Rough figures, taken from calculations and perturbed at random

Crystal & Space group & System & Functional & Charge-state transition level (2-/-) referenced to the VBM [eV] \\
\hline
ordered Hf$_{0.5}$Zr$_{0.5}$O$_2$ & Pc & Ti$_{Hf}$, atomically ordered alloy & approximate HSE06 & 5.16 \\